Predictions of a model fitted to DFT for real and hypothetical materials (not calculations):

[ML-r2SCAN+rVV10] KBiMgTe3 (P21/m, no. 11): electron effective mass m* = 0.33 m₀
[ML-r2SCAN with hybrid band edges] amorphous Ti0.7Hf0.3O2 on Si (remark: a learned potential made the glass; this method failed a lab check): conduction band offset (insulator relative to the semiconductor) = 0.28 eV
[ML-r2SCAN+rVV10] V3Si(110)/AgScO2(0001) (remark: this method failed a lab check): W_sep = 3.64 J m⁻²
[ML-r2SCAN+rVV10 with HSE06 band edges] C2/c ZnSiO3(110) on P3221 SiO2(10-10): valence-band edge of the film above that of the substrate = 0.80 eV
[ML-r2SCAN+rVV10 with HSE06 band edges] film of Ir(111) on BeAl2O4(100) (olivine structure): n-SBH = 5.73 eV
[ML-DFT (r2SCAN)] Zr2In2N (R-3m, no. 166): electron-phonon resistivity at 300 K = 33.5 uOhm cm
[ML-DFT (r2SCAN)] MgAl2AsP2O12 (Cc), neutral O vacancy, O-rich: defect formation energy = 1.22 eV
[ML-r2SCAN+rVV10] PtSeTe (2L) (remark: this method failed a lab check): work of separation W_sep = 0.373 J m⁻²
[ML-DFT (r2SCAN)] Ir2MnAs (Cmcm, no. 63): bulk modulus B = 194 GPa
[ML-r2SCAN+rVV10 with HSE06 band edges] cubic HfO2(111)/AlN(10-10) interface: valence-band edge of the film above that of the substrate = -1.00 eV
[ML-r2SCAN with HSE06 band edges] CdSiP2 (I-42d), interstitial P (remark: further charges may be stable): (+1/0) CTL above the VBM = 0.95 eV
[ML-DD-RSH-CAM] orthorhombic antiperovskite Ca3GeO (Pnma, no. 62), scandium at the germanium position (Sc_{Ge}) (remark: further charges may be stable): (+1/0) CTL above the VBM = 0.16 eV
[ML-DFT (r2SCAN)] La2Ga3H (R-3m, no. 166), (0001)-oriented surface: vacuum work function = 2.41 eV
[ML-RPBE] Ba2TeO5 (Pnma), (010) surface: E_ads(Cl) from RPBE = 0.07 eV
[ML-HSE06+SOC] In0.125Ga0.875As0.25Sb0.75/GaSb heterojunction on InP(001) (remark: this method failed a lab check): valence-band edge of the first layer above that of the second layer = -0.15 eV
[ML-r2SCAN with HSE06 band edges] ordered Ga0.5Al0.5P (R3m, no. 160), magnesium at the aluminum position (Mg_{Al}) (remark: further charges may be stable): (0/-1) CTL above the VBM = 0.06 eV